Estimated by a model fitted to DFT

According to estimated r2SCAN+rVV10, an YPt3(100)/ScAlO3(001) junction (remark: this method failed a lab check: work of separation) has a work of separation of 1.56 J/m².
According to estimated r2SCAN+rVV10, P21/m Ir4Si5(001) on Cmcm InPO4(010) (remark: this method failed a lab check: work of separation) has a work of separation of 1.77 J/m².
At the estimated r2SCAN+rVV10 level, Fm-3m Co2FeAl(111) on I4/mcm Hf2Si(211) shows a work of separation of 4.5 J/m².
According to estimated r2SCAN+rVV10, a Ti2O(10-10)/trigonal GeO2(10-11) junction (remark: this method failed a lab check: work of separation) has a work of separation of 4.13 J/m².
At the estimated r2SCAN+rVV10 level, a LaMg2(100)/HfS2(0001) junction (remark: this method failed a lab check: work of separation) shows a work of separation of 1.26 J/m².
At the estimated r2SCAN+rVV10 level, a CoSi(110)/Y2BiO2(001) junction shows a work of separation of 2.64 J/m².
According to estimated r2SCAN+rVV10, Cmcm TiSi2(010) on P63/mmc Lu(0001) has a work of separation of 3.76 J/m².
At the estimated r2SCAN+rVV10 level, a LuMg(100)/Ti9Se2(100) junction shows a work of separation of 2.87 J/m².
According to estimated r2SCAN+rVV10, a TiTc(100)/BaS3(001) junction (remark: this method failed a lab check: work of separation) has a work of separation of 3.5 J/m².
At the estimated r2SCAN+rVV10 level, a V5Si3(101)/YPt3(111) junction shows a work of separation of 3.88 J/m².
According to estimated r2SCAN+rVV10, Ia-3 Sc2O3(100) on I4/mmm Ba2ZrS4(001) has a work of separation of 0.92 J/m².
At the estimated r2SCAN+rVV10 level, a BaHCl(001)/PbF4(001) junction shows a work of separation of 0.86 J/m².
According to estimated r2SCAN+rVV10, Pb(001) on top of zircon-type HfSiO4(101) (remark: this method failed a lab check: a work of adhesion's change between two substrates) has a work of separation of 0.67 J/m².
According to estimated r2SCAN+rVV10, I4/mmm Pr2O2Te(101) on P2/c GdTaO4(010) has a work of separation of 0.74 J/m².
According to estimated r2SCAN+rVV10, a Hf2Te(001)/TlF3(010) junction (remark: this method failed a lab check: work of separation) has a work of separation of 4.46 J/m².
At the estimated r2SCAN+rVV10 level, a VIr3(110)/YMg(110) junction shows a work of separation of 4.63 J/m².